{"compound": "SrSc2O4", "space_group": "Fd-3m", "system": "at 300 K", "method": "ML-r²SCAN", "median free path (heat carriers) [nm]": 33.2}
{"compound": "Au5 Ge1 P1", "space_group": "P4/mmm", "method": "ML-r²SCAN", "states at the Fermi level [per eV per atom]": 0.302}